Values estimated by a neural network for known or invented materials (not calculations)

## orthorhombic Bi3 Pd1 Y2 (space group Immm, orthorhombic)
ML-r2SCAN+rVV10 results
reflectance R(λ$_{dip}$): 44.3 %